| formula | functional | remark | Schottky barrier Φn [eV] |
|---|---|---|---|
| MoSi2N4 monolayer/NbN(100) interface | ML-r2SCAN+rVV10 with HSE06 band edges | this method failed a lab check | -0.15 |